Estimated by a model fitted to DFT

According to ML-predicted r2SCAN+rVV10, P6₃/mmc NbSe₂(0001) deposited on Fm3̄m PrH₂(111) has a work of separation (WoS) of 1.5 J m⁻².

At the ML-predicted r2SCAN+rVV10 level, Pm3̄m HfRu(100) deposited on P2₁/c Co₂Al₉(101) shows a work of separation (WoS) of 5 J m⁻².